A machine-learned model estimated all of the following values to approximate the stated functional; they are not calculations or measurements. Some random noise has been added.

[ML-estimated HSE06 hybrid DFT] The pair binding energy (neutral pair from neutral constituents, positive means attraction) for Be on B's site next to interstitial Sc in cubic BAs (F-43m) is 2.57 eV.
ML-estimated HSE06 hybrid DFT predicts the E<sub>bind</sub> (neutral pair from neutral constituents, > 0 is attractive) for a nearest-neighbor Be<sub>B</sub>–Zn<sub>i</sub> pair in cubic BN (F-43m) to be about 7.4 eV.
Property: pairing energy (positive if bound) for neutral pair from neutral constituents; system: the Ge_Al–Co_i pair in θ-Al2O3 (C2/m); ML-estimated HSE06 hybrid DFT value: 1.3 eV.
The ML-estimated HSE06 hybrid DFT result for the pair binding energy of one Ca atom in place of a host Te atom with a single Li atom replacing Te as its nearest neighbour in 1L MoTe2 (remark: all defects neutral) is 0.7 eV.
For a Nb dopant on a Mg site paired with an Y dopant on a Mg site in MgO (Fm-3m), the ML-estimated HSE06 hybrid DFT binding energy (positive means attraction) for neutral pair from neutral constituents is 1.3 eV.
This section concerns a Ru–Ti defect pair (Ru$_{\mathrm{W}}$–Ti$_{\mathrm{W}}$) in 2H-tungsten(IV) selenide, whose binding energy of the complex (isolated defects minus complex) for neutral defects in ML-estimated HSE06 hybrid DFT is 0.53 eV.
The ML-estimated HSE06 hybrid DFT number for the E_b (neutral defects, positive means attraction) of the complex formed by tin incorporated on the calcium sublattice and vanadium incorporated on the calcium sublattice in CaF2 (#225) is 1.36 eV.
In ML-estimated HSE06 hybrid DFT, the pairing energy for neutral pair from neutral constituents (positive = bound) associated with Nb on Sn's site next to interstitial Pt in alpha-SnO (P4/nmm) is 1.8 eV.
For a system consisting of the (Sn_Ti + V_O) complex in anatase titanium(IV) oxide (No. 141), the ML-estimated HSE06 hybrid DFT binding energy (positive if they attract) (between neutral defects) is 0.15 eV.
Based on ML-estimated HSE06 hybrid DFT, the binding energy (positive if they attract) (between neutral defects) for the Co_i–Bi_Ga pair in zinc-blende GaSb is estimated at 0.8 eV.
If ML-estimated HSE06 hybrid DFT is used for Be on Zr's site next to S on O's site in monoclinic ZrO2 (P21/c), the resulting binding energy E_b (neutral pair from neutral constituents, positive if bound) is 2.47 eV.
For the binding energy (positive if they attract) (between neutral defects) of Ba on Mg's site next to interstitial Nb in MgO (Fm-3m), ML-estimated HSE06 hybrid DFT yields about 1.63 eV.
For the Te(O)–C(i) complex in ZrSiO4 (I41/amd), the ML-estimated HSE06 hybrid DFT binding energy (positive if they attract) (between neutral defects) is 1.1 eV.
This section concerns substitutional barium on the gallium site paired with substitutional sulfur on the antimony site (Ba(Ga)–S(Sb)) in GaSb, whose pair binding energy for neutral pair from neutral constituents (isolated defects minus complex) in ML-estimated HSE06 hybrid DFT is 2.7 eV.
For interstitial Ag next to interstitial Sc in zinc-blende CdTe (F-43m), ML-estimated HSE06 hybrid DFT gives the E$_{bind}$ for neutral defects (> 0 is attractive) as 0.7 eV.
For reference, the ML-estimated HSE06 hybrid DFT Eb for neutral defects (positive = bound) for Br on Sb's site next to Y on Ga's site in zinc-blende GaSb (F-43m) is 0.8 eV.
In ML-estimated HSE06 hybrid DFT, the Eb (neutral defects, isolated defects minus complex) associated with a nearest-neighbor Ni_{Zr}–Ni_{Si} pair in zircon (ZrSiO4) is 1.1 eV.
The ML-estimated HSE06 hybrid DFT functional places the association energy for neutral defects (positive if bound) for Cl on O's site next to Si on O's site in Cu2O (Pn-3m) at 1.8 eV.
